Predictions of a model fitted to DFT for real and hypothetical materials (not simulated directly):

We ran ML-r²SCAN on the (110) surface plane of Ag2MgSiSe4 (space group No. 82) and found that its E_surf is 0.47 J/m^2.

We ran ML-r²SCAN on RbAgH2 (space group No. 122) and found that its effective mass of a hole (m*_h) is 1.18 m0.

When H14Pb9C9Cl8F14 (space group No. 83) is calculated with ML-HSE, the optical dielectric constant is 3.51.

When Ba4Al17Sb11Te19 (space group No. 5) is calculated with ML-r²SCAN, the electronic contribution to the dielectric constant from r2SCAN is 8.7.

When a-Ge22.7Al7.8B5O64.5 is calculated with ML-r2SCAN+rVV10 (remark: a learned potential made the glass), the formation energy per atom is -2.09 eV/atom.

When Os3Hf deposited on amorphous Al2O3, with 2 interfacial O atoms per nm² is calculated with ML-r²SCAN (remark: a learned potential made the glass), the unrelaxed W_sep is 2.77 J/m^2.

We ran ML-r2SCANh on Sr3MoN4 (space group No. 31) and found that its predicted bandgap is 3.06 eV.

When Ba4CuRh3 (space group No. 25) is calculated with ML-r²SCAN, the plasma energy ħω_p is 2.11 eV.